Surrogate-model predictions

Q: What does estimated HSE06 give for the Hf monovacancy immediately neighbouring the Lu-on-Hf substitution in polar orthorhombic HfO2 (remark: shallow levels aren't counted)?
A: The position of the 0/-1 level above the VBM is 1.08 eV.

Task: estimate the ML-HSE06 hybrid DFT result for a defect pair of carbon-site tin and carbon-site vanadium in 4H-SiC (remark: shallow levels aren't counted).
Answer: (0/+1) defect level above the top of the valence band 1.95 eV

Q: What does ML-estimated HSE06 give for Al on La's site next to C on La's site in hexagonal La2O3 (P-3m1) (remark: shallow levels aren't counted)?
A: The transition level above valence band (+1/-1) is 4.03 eV.

Task: estimate the estimated HSE06 result for the first-neighbour pair formed by substitutional Te on the O site and the K_Al substitutional defect in alpha-Al2O3 (R-3c) (remark: shallow levels aren't counted).
Answer: transition level above valence band (-1/-2) 3.45 eV

Task: estimate the ML-HSE06 result for a nearest-neighbor pair of nitrogen at an oxygen site and substitutional fluorine on the oxygen sublattice in wurtzite ZnO (P63mc) (remark: shallow levels aren't counted).
Answer: transition level above valence band (+1/0) 0.9 eV

Q: What does ML-predicted HSE06 give for the Sc-on-Si substitution adjacent to a single Cu atom replacing Si in diamond cubic Si (Fd-3m) (remark: shallow levels aren't counted)?
A: The energy of the +1/0 transition above the valence band top is 0.01 eV.

Q: What does surrogate HSE06 give for the Cl_N-Cu_i pair in Si2N2O (Cmc21) (remark: shallow levels aren't counted)?
A: The location of ε(+1/-1) above the valence band edge is 4.71 eV.

Task: estimate the ML-HSE06 result for a single Mg atom replacing Si and one C atom in place of a host N atom side by side in β-Si3N4 (remark: shallow levels aren't counted).
Answer: transition level above valence band (+1/0) 1.23 eV

Task: estimate the surrogate HSE06 result for Mn substituting for Zr next to N on the O site in HfZrO4 (Pc) (an ordered alloy) (remark: shallow levels aren't counted).
Answer: transition level for +6/+4 relative to the VBM 0.76 eV

Q: What does ML-predicted HSE06 give for Mg on Zn's site next to O on Ga's site in InGaZnO4 (P2/m) (an ordered alloy) (remark: shallow levels aren't counted)?
A: The transition level for +1/0 relative to the VBM is 2.12 eV.

Q: What does estimated HSE06 give for the nearest-neighbour configuration of a single Ba atom replacing Ga and substitutional Mg on the Ga site in zinc-blende GaP (remark: shallow levels aren't counted)?
A: The thermodynamic 0/-1 level above the valence band is 0.58 eV.

Q: What does estimated HSE06 give for a nearest-neighbor pair of substitutional Te on the Se sublattice and a Fe_Zn substitution in zinc-blende ZnSe (F-43m) (remark: shallow levels aren't counted)?
A: The thermodynamic +1/0 level above the valence band is 0.32 eV.

Task: estimate the ML-predicted HSE06 result for Co at an interstitial site and the Ta_Y substitutional defect on neighbouring sites in bixbyite Y2O3 (remark: shallow levels aren't counted).
Answer: ε(-1/-2) − E_V 5.51 eV

Task: estimate the ML-HSE06 result for Cd substituting for Al in the first coordination shell of Sc at a site normally held by Al in wurtzite AlN (remark: shallow levels aren't counted).
Answer: location of ε(0/-1) above the valence band edge 0.95 eV

Task: estimate the estimated HSE06 result for a complex of a Be atom at an interstitial site and a Cu interstitial in C (Fd-3m) (remark: shallow levels aren't counted).
Answer: ε(0/-1) referenced to the valence band edge 4.9 eV

Q: What does estimated HSE06 give for Sc at a site normally held by Be directly beside Ni at an interstitial site in wurtzite BeO (remark: shallow levels aren't counted)?
A: The -1/-3 thermodynamic level (from VBM) is 8.98 eV.